# Learned estimates of DFT results for possibly hypothetical materials

At the ML-DFT-r2SCAN level, RhPb in contact with AlGaN2(0001) shows a specific interfacial energy of 1.58 J/m^2.

At the ML model of a learned potential level, amorphous 74.2TiO2-25.8Ga2O3 (mol%) shows a density of 4.38 g cm⁻³.